ML-DFT (r2SCAN) gives BePb₂₆S₂₇ (space group #160) a K_0 of 45.9 GPa.